Formula & Symmetry & Functional & Birefringence in the long-wavelength limit \\
\hline
Ac$_3$AmCr$_2$O$_9$ & P4$_2$/ncm & ML-r2SCAN shifted to the HSE06 gap & 0.028 \\
O$_4$Pb$_3$ & P4$_2$/mbc & ML-r2SCAN shifted to the HSE06 gap & 0.0236 \\
Bi$_2$Rb$_2$Sr & C2/m & ML-r2SCAN shifted to the HSE06 gap+SOC & 0.88 \\
Li2TeI6 & R-3 & ML-r2SCAN+rVV10 shifted to the HSE06 gap & 0.066 \\
Tl2Sn2S3 & C2/c & ML-r2SCAN+rVV10 shifted to the HSE06 gap & 0.257 \\
Br$_6$NaRb$_2$Sc & P2$_1$/c & ML-r2SCAN+rVV10 shifted to the HSE06 gap & 0.0036 \\
CuF$_6$Rb$_3$ & R$\bar{3}$m & ML-r2SCAN shifted to the HSE06 gap & 0.0039 \\
Cu$_2$GeO$_6$Si & Pmmn & ML-r2SCAN+U shifted to the HSE06 gap & 0.142 \\
H$_3$In$_2$O$_5$ & Cm & ML-r2SCAN+U+rVV10 shifted to the HSE06 gap & 0.037 \\
C$_{18}$H$_{16}$FPO & P2$_1$ & ML-r2SCAN+rVV10 shifted to the HSE06 gap & 0.154 \\
Fe$_2$MgMn$_2$P$_4$S$_{16}$ & Pm & ML-r2SCAN+U shifted to the HSE06 gap & 0.190 \\
FeMoO3 & P63/mmc & ML-r2SCAN+U shifted to the HSE06 gap & 0.176 \\